ML estimates (not simulated directly):

Calculations on Cr₃W₃I₄O₄ (R3̄m) with ML-r2SCAN+rVV10 yield an elastic shear modulus of 19.0 GPa.